Estimated by a model fitted to DFT

## ZrHfO4 in Pc, Mn at an interstitial site neighboring a F-on-O substitution (Mn(i)–F(O)), ordered alloy structure
surrogate HSE06 results
binding energy Eb for (F(O)-Mn(i)) (q = +2) formed from F(O) (q = +1) + Mn(i) (q = +1) (positive = bound): -0.08 eV

## h-BN in P63/mmc, S on N's site next to Zn on B's site
ML-predicted HSE06 results
binding energy Eb for (S(N)-Zn(B)) (q = 0) formed from S(N) (q = +1) + Zn(B) (q = -1) (positive = bound): 1.77 eV